Rough figures, taken from calculations and perturbed at random.

We consider C on O's site next to F on O's site in monoclinic ZrO2 (P21/c), for which the approximate r2SCAN lowest energy found relative to the nearest pair (charge -1, 3.6 Å apart) is about 0.43 eV.
Applied to the Ga_Sn–F_O complex in cassiterite (SnO2), approximate HSE06 gives the binding energy (positive if they attract) (F_O(+1) + Ga_Sn(0) → F_O–Ga_Sn(+1)) as 0.78 eV.
Entry for calcium hopping between interstitial positions in HfO2 (Pca21, polar orthorhombic, q = +2) (remark: r2SCAN's barrier changed by +0.47 eV from the smaller supercell to the larger, so it may not be converged in the cell's size): approximate HSE06 migration barrier (along [0 0 1]) = 2.61 eV.
Note on Sb for Si in plane 3 (site 3, with 4 Si as neighbours) at a contact of amorphous Ti0.50Si0.50 on Si, sample 1: segregation energy from the bulk with approximate HSE06 + SOC is about -0.15 eV.
Within the approximate r2SCAN approximation, the segregation energy (from the interior of Si) for Te_Ge or Te_Si at the Si0.5Ge0.5/Si(001) interface (incorporated dose: 1.69x10^14 at/cm2) (remark: the alloy is an ordered stand-in) takes the value -0.03 eV.
